Machine-learning estimates, not calculations

We ran ML-predicted r2SCAN+rVV10 on R-3m Sb2Te3(0001) on F-43m ZnTe(111)A and found that its work of separation is 0.35 J/m². When Sm (0001) [P6_3/mmc] on top of Ca (111) [Fm-3m] is calculated with ML-predicted r2SCAN+rVV10, the work of separation is 1.31 J/m². We ran ML-predicted r2SCAN+rVV10 on Pm-3m Ti3InN(100) on P21/c Ag2SiS3(001) (remark: this method failed a lab check: work of separation) and found that its work of separation is 1.83 J/m². When CaF2 (111) [Fm-3m] on top of NaHoS2 (0001) [R-3m] is calculated with ML-predicted r2SCAN+rVV10, the work of separation is 0.49 J/m². We ran ML-predicted r2SCAN+rVV10 on WC (10-11) [P-6m2] on top of Ca3WO6 (010) [P2_1/c] (remark: this method failed a lab check: work of separation) and found that its work of separation is 2.1 J/m². When Pnma TiSi(001) on I41/amd CaCrO4(100) is calculated with ML-predicted r2SCAN+rVV10 (remark: this method failed a lab check: work of separation), the work of separation is 1.58 J/m². We ran ML-predicted r2SCAN+rVV10 on Hf2Ge (112) [I4/mcm] on top of Y2BiO2 (001) [I4/mmm] and found that its work of separation is 2.41 J/m². We ran ML-predicted r2SCAN+rVV10 on Sc2C (01-11) [P-3m1] on top of LaSb (100) [Fm-3m] and found that its work of separation is 1.4 J/m². When MgB2 (10-10) [P6/mmm] on top of ZnF2 (100) [P4_2/mnm] is calculated with ML-predicted r2SCAN+rVV10 (remark: this method failed a lab check: work of separation), the work of separation is 1.8 J/m². When Fm-3m Cu(110) on P63mc CdSe(11-20) is calculated with ML-predicted r2SCAN+rVV10 (remark: this method failed a lab check: work of separation), the work of separation is 1.39 J/m². When P-4m2 AlInP2(112) [zincblende (110)] on F-43m GaP(110) is calculated with ML-predicted r2SCAN+rVV10, the work of separation is 2.07 J/m². When Fm-3m ScSb(100) on P6/mmm YGa2(11-20) is calculated with ML-predicted r2SCAN+rVV10, the work of separation is 1.43 J/m². We ran ML-predicted r2SCAN+rVV10 on SrAl4O7 (100) [C2/c] on top of SrF2 (111) [Fm-3m] and found that its work of separation is 0.82 J/m². When CoGa (110) [Pm-3m] on top of Ti5Te4 (110) [I4/m] is calculated with ML-predicted r2SCAN+rVV10, the work of separation is 1.26 J/m². We ran ML-predicted r2SCAN+rVV10 on VB (111) (CrB type) with a Cd (0001) overlayer (remark: this method has passed no lab check, and failed one on pairs that react) and found that its work of separation is 1.92 J/m². When Lu (10-10) [P6_3/mmc] on top of Cr3C2 (001) [Pnma] is calculated with ML-predicted r2SCAN+rVV10, the work of separation is 4.13 J/m². We ran ML-predicted r2SCAN+rVV10 on Ni2B (112) (CuAl2 type) with a La (001) overlayer (remark: this method has passed no lab check, and failed one on pairs that react) and found that its work of separation is 3.76 J/m². When Cu2O (110) [Pn-3m] on top of ZrCoBi (100) [F-43m] is calculated with ML-predicted r2SCAN+rVV10, the work of separation is 2.13 J/m². We ran ML-predicted r2SCAN+rVV10 on MgTe2O5 (001) [Pbcn] on top of MnS (100) [Fm-3m] and found that its work of separation is 0.59 J/m². We ran ML-predicted r2SCAN+rVV10 on Ca(001) on SrO-ended SrTiO3(001) (cubic perovskite structure) (remark: this method failed a lab check: a work of adhesion's change between two substrates) and found that its work of separation is 0.64 J/m². When TiRe (100) [Pm-3m] on top of PdGe (101) [Pnma] is calculated with ML-predicted r2SCAN+rVV10, the work of separation is 3.9 J/m². We ran ML-predicted r2SCAN+rVV10 on Ti-terminated Ti3SiC2 (0001) (312 MAX type) with an Ag (111) overlayer (remark: this method has passed no lab check, and failed one on pairs that react) and found that its work of separation is 3.31 J/m². We ran ML-predicted r2SCAN+rVV10 on FeSi (100) [P2_13] on top of PbCl2 (001) [Pnma] and found that its work of separation is 0.79 J/m². We ran ML-predicted r2SCAN+rVV10 on Fd-3m Ge(110) on Fm-3m Mg2Si(110) and found that its work of separation is 1.69 J/m². When MnAl (001) [P4/mmm] on top of Os (10-11) [P6_3/mmc] is calculated with ML-predicted r2SCAN+rVV10, the work of separation is 5.5 J/m². When Pm-3m VTc(100) on P213 RhSi(100) is calculated with ML-predicted r2SCAN+rVV10, the work of separation is 4.32 J/m². When TiAlN2 (110) [P4/mmm] [rock salt (100)] on top of Ag (111) [Fm-3m] is calculated with ML-predicted r2SCAN+rVV10, the work of separation is 1.26 J/m². When SrZrO3 (001) [Pnma] on top of CsGeI3 (11-20) [R3m] is calculated with ML-predicted r2SCAN+rVV10, the work of separation is 0.95 J/m². When YGe3 (010) [Cmcm] on top of Pt2Si3 (10-10) [P6_3/mmc] is calculated with ML-predicted r2SCAN+rVV10, the work of separation is 2.52 J/m². When YF3 (111) (β-YF3 type) with a Sc (0001) overlayer is calculated with ML-predicted r2SCAN+rVV10 (remark: this method failed a lab check: a work of adhesion's change between two substrates), the work of separation is 1.22 J/m². When Ag3Sn (001) [Pmmn] on top of In (110) [I4/mmm] is calculated with ML-predicted r2SCAN+rVV10, the work of separation is 1.21 J/m². We ran ML-predicted r2SCAN+rVV10 on AuZn (110) [Pm-3m] on top of RbLaSe2 (10-14) [R-3m] (remark: this method failed a lab check: work of separation) and found that its work of separation is 0.82 J/m².